Neural-network predictions for possibly hypothetical materials (not calculations)

At the ML-optB88-vdW level, SiIrPt(1 1 2) surface (space group I422) shows a γ_surf of 2.14 J m⁻².
According to ML-DFT (r2SCAN), Zn2ZrO4 (space group P4322) (temperature: 300) has a direction-averaged phonon thermal conductivity of the isotopically pure crystal at 300 K from the Boltzmann transport equation with r2SCAN of 4.1 W/m-K.
At the ML-r2SCAN+rVV10 level, ML TiS3/AuAl2(111) shows an unrelaxed separation energy per unit area of 1.66 J m⁻².
At the ML-r2SCAN+rVV10 level, Se14I10ClNO2 (space group P2_1) shows an effective mass of electrons of 2.24 m_0.
At the ML-r2SCAN+rVV10 level, BiMg2SrSb (space group P3m1) (evaluated at temperature T = 300 K) shows a lattice thermal conductivity κ_pure of isotopically pure material of 5.1 W/m-K.
According to ML-hybrid DFT (HSE06), the point defect Te(Mg) in ordered Mg0.5Zn0.5Te (space group I-42d) (remark: further charges may be stable) has a transition level ε(0/−) measured from the VBM of 1.78 eV.
At the ML-DFT (r2SCAN) level, melt-quenched amorphous Si0.85O0.15 (density 2.470 g/cm³) (remark: a learned potential made the glass) shows a low-frequency dielectric constant of 15.9.
At the ML-DFT (r2SCAN) level, the ZnS(001)/RuGa interface shows a specific interfacial energy of 0.93 J m⁻².
At the ML-r2SCAN+rVV10 with HSE06 band edges level, a Sr4P2O(001)/monoclinic BiVO4(010) junction shows a barrier height for holes going from Sr4P2O to BiVO4 of 2.31 eV.
According to ML-hybrid DFT (HSE06), the point defect Mg(Sc) in ScPO4 (space group P3_121) (remark: further charges may be stable) has a transition level ε(0/−) measured from the VBM of 0.95 eV.
At the ML-r2SCAN, from the Fermi surface level, Ir5Co (space group P-62m) shows a directionally averaged Drude plasma energy of 4.75 eV.
At the ML-r2SCAN+rVV10 with HSE06 band edges level, the point defect Pm(Ca) in ordered Sr0.5Ca0.5Se (space group P4/nmm) (remark: further charges may be stable; 4f levels left out) shows a transition level ε(+/0) measured from the VBM of 2.93 eV.
At the ML-DFT (r2SCAN) level, Ni3Co3Mo (space group P6_3/m) shows a Drude plasma frequency of 2.64 eV.
At the ML-DFT (r2SCAN) level, Al6AuPdBa2 (space group R-3m) shows a bulk elastic modulus of 66 GPa.
At the ML-DFT (r2SCAN) level, In7Na7SiP8 (space group Pc) shows an effective mass of electrons of 0.179 m_0.
At the ML-r2SCAN+U level, CrMg2SbO6(0 0 1) surface (space group P2_1/m) (from the bulk band edges) shows an E_vac − E_VBM of 5.99 eV.
According to ML-DFT (r2SCAN), PdYSi4 (space group F-43m) has a ΔHf of -0.35 eV/atom.
At the ML-DFT (r2SCAN) level, Ba4Ra7SrSn4O4 (space group I-4m2) shows a predicted band-gap energy of 0.00 eV.
According to ML-DFT (r2SCAN), ordered Sr2Al0.4Ga0.6Sn3 (space group Cm) has a shear modulus of 23.1 GPa.
According to ML-r2SCAN, quasi-harmonic to first order, WReAl5 (space group P-1) has an average linear CTE at 300 K (r2SCAN) of 7.7 10⁻⁶/K.
According to ML-r2SCAN+rVV10, ZnEr2S4 (space group Fd-3m) has a ΔHf of -1.98 eV/atom.
According to ML-DFT (r2SCAN), In2Cu3Si3P6 (space group R3) has a high-frequency dielectric constant of 15.5.
According to ML-r2SCAN+rVV10, ML MoSi2N4/HfN(100) has an unrelaxed separation energy per unit area of 0.83 J m⁻².
At the ML-r2SCAN+U level, SnCo3FeMgLaO12 (space group Pc) shows a predicted band-gap energy of 0.91 eV.